# Surrogate-model predictions for known or invented materials (not first-principles results)

According to ML-DFT (r2SCAN), the (102) face of Zn4OSe3 in I-42m has an ionization potential of 5.99 eV.
At the ML-r2SCAN+rVV10 level, the (110) face of TaFeRuAl in F-43m shows an ionization potential of 4.57 eV.